Machine-learning estimates, not calculations

crystal & method & remark & work of interfacial separation [J/m²] \\
\hline
Mg(10-10)/Li₂Se(111) & estimated r²SCAN+rVV10 & this method failed a lab check: work of separation & 0.35 \\
LaNi₂(111)/In(101) & estimated r²SCAN+rVV10 & - & 2.34 \\
Ta₂C(01-11)/DyH₂(111) & estimated r²SCAN+rVV10 & - & 2.25 \\
NaHF₂(01-12)/cubic CsPbBr₃(110) & estimated r²SCAN+rVV10 & - & 0.28 \\
AlN(0001)A/Ar(111) & estimated r²SCAN+rVV10 & - & 0.01 \\
KI(100)/InNbO₄(010) & estimated r²SCAN+rVV10 & - & 0.71 \\
Ge(110)/AgIn₅Se₈(001) & estimated r²SCAN+rVV10 & - & 0.54 \\
Cr₅B₃(001)/LiPd(10-10) & estimated r²SCAN+rVV10 & - & 3.88 \\